Estimates for ideal, clean interfaces

Pd(001) on BeAl2O4(100) (olivine structure) was studied in ML-predicted r2SCAN+rVV10 (remark: this method failed a lab check: a work of adhesion's change between two substrates), where its ideal work of separation (W_sep) equals 1.73 J/m².